Machine-learning estimates, not calculations

Immm CsO(011)/Immm CsS(011) by surrogate r2SCAN+rVV10 -> work of separation 0.2 J/m²
P6₃/mmc Zr(0001)/P2₁2₁2₁ KAs(010) by surrogate r2SCAN+rVV10 (remark: this method failed a lab check: work of separation) -> work of separation 1 J/m²
Pm-3m LaMg(111)/P6/mmm YCu₅(10-10) by surrogate r2SCAN+rVV10 -> work of separation 2.5 J/m²
Fm-3m LaTe(100)/Pm-3m MgPd(110) by surrogate r2SCAN+rVV10 -> work of separation 1.4 J/m²
Fd-3m PrPt2(111) on Pm-3m ScPd3(111) by surrogate r2SCAN+rVV10 -> work of separation 3.2 J/m²
Cmcm InVO₄(010)/F-43m BP(111)B by surrogate r2SCAN+rVV10 -> work of separation 1.4 J/m²
Pca2₁ ZrO₂(100)/Fm-3m ScN(100) by surrogate r2SCAN+rVV10 -> work of separation 1.8 J/m²
Fd-3m HfMo₂(100)/Fm-3m LiCl(100) by surrogate r2SCAN+rVV10 (remark: this method failed a lab check: work of separation) -> work of separation 0.8 J/m²
P4₂/mnm Ti₂N(210)/P-6m2 NbN(10-10) by surrogate r2SCAN+rVV10 -> work of separation 4.4 J/m²
Pm-3m LaSn₃(110)/Pbcn AlTaO₄(010) by surrogate r2SCAN+rVV10 (remark: this method failed a lab check: work of separation) -> work of separation 1 J/m²
P-3m1 Ag₂F(10-10)/P3₁21 BaZnO₂(01-12) by surrogate r2SCAN+rVV10 (remark: this method failed a lab check: work of separation) -> work of separation 1.4 J/m²
F-43m CdS(110) on P21/m HfSe3(10-1) by surrogate r2SCAN+rVV10 -> work of separation 0.4 J/m²
P21/m NbSe3(10-1) on R-3m GaGeTe(0001) by surrogate r2SCAN+rVV10 (remark: this method failed a lab check: work of separation) -> work of separation 0.2 J/m²
Fm-3m Co(111)/Im-3m K(100) by surrogate r2SCAN+rVV10 -> work of separation 1.2 J/m²
P-4m2 InGaSb2(001) [zincblende (100)] on F-43m Li2AgSb(100) by surrogate r2SCAN+rVV10 -> work of separation 1.2 J/m²
Pm-3m ScRh₃(100)/P6₂22 NbSi₂(10-10) by surrogate r2SCAN+rVV10 -> work of separation 5.3 J/m²
P-31c Ti₃O(10-10)/Pnma Fe₃C(110) by surrogate r2SCAN+rVV10 -> work of separation 3.5 J/m²
P-6m2 WC(10-11)/I4₁md TaAs(103) by surrogate r2SCAN+rVV10 -> work of separation 2.9 J/m²
I4₁/amd Mo₂N(101)/Fm-3m RbI(110) by surrogate r2SCAN+rVV10 (remark: this method failed a lab check: work of separation) -> work of separation 0.5 J/m²
Fm-3m PtIn₂(111)/P-31c Ti₆O(0001) by surrogate r2SCAN+rVV10 -> work of separation 2.8 J/m²
Fm-3m Al(100)/P-6m2 WN(10-12) by surrogate r2SCAN+rVV10 -> work of separation 3.9 J/m²
Pm-3m MgAg(111) on Fd-3m Ge(111) by surrogate r2SCAN+rVV10 (remark: this method failed a lab check: work of separation) -> work of separation 1.8 J/m²
Cmcm Fe3Al2Si4(010) on P63/mmc Ho(10-11) by surrogate r2SCAN+rVV10 -> work of separation 3.3 J/m²
I4/mmm HfH₂(101)/P6₃/mmc ScAl₃C₃(0001) by surrogate r2SCAN+rVV10 (remark: this method failed a lab check: work of separation) -> work of separation 1.5 J/m²